Estimates, from a fitted model

# ML-estimated hardness H [GPa]; ML-estimated enthalpy of formation [eV per atom]; ML-estimated bulk modulus K [gigapascals]; ML-estimated Debye temperature Θ_D [K]; ML-estimated volume per atom [Å³]
Al₄C₆W₃, 14 -0.18 238 520 10.84
Co2O4Zr, 9 -2.33 166 476 11.24
Cu₂GaMn, 2.6 -0.12 108 300 13.18
K5B3W2Cl26, 0.9 -1.36 10.0 154 27.1
Cu₁.₁Pt₀.₈₃Pd₀.₁₄V₀.₀₁₉₄Bi₀.₉₅₀₆S₂.₉₆, 1.5 -0.40 57 212 20.3
SrPrNiS3, 3.1 -1.85 63 294 22.0
B₃Ti₂, 30 -1.02 235 1064 9.38
HfNb₀.₉₇Au₀.₀₃Ta, 3.7 -0.06 145 199 19.67
Ag₂RbS₆Te, 1.4 -0.32 21.9 175 25.4
CoLa₂, 1.8 -0.10 31.6 151 28.2
Eu₀.₅₅La₀.₄₅Pd₃, 2.9 -0.73 123 251 17.88
Au₂Gd₂Pd₄Si, 3.9 -0.82 127 214 17.72
Ni₀.₉₅Cr₀.₀₅, 1.4 0.02 196 468 10.96
AlSi, 5.4 0.00 83 504 18.38
PPt, 8 -0.57 186 266 15.71
Cs2BaSi, 0.80 -0.22 12.6 110 47.5
CdMnP₂ (I-42d), 3.9 -0.27 67 281 20.4
Ni₆Sc₂Si, 9 -0.61 162 419 12.82
NaGa2Ir, 3.8 -0.39 107 257 16.06
Re₀.₀₃Mo₀.₉₇, 2.6 -0.01 267 450 15.51
Ni₂₁Zn₂₅, 4.2 -0.28 141 390 12.40
AgBi, 0.73 0.03 49.6 120 24.7
GeNb₂, 10 -0.47 184 424 16.81
Dy₀.₃₄Nb₀.₆₆Al₂ (P6/mmm), 5.6 -0.46 116 505 17.32